- LiBr (100)/ZnGa₂O₄ (110): ML-r2SCAN+rVV10 (remark: this method failed a lab check) W_sep 0.71 J m⁻²
- SiTe₂ (0001)/Te₃SeO₈ (001): ML-r2SCAN+rVV10 (remark: this method failed a lab check) W_sep 0.23 J m⁻²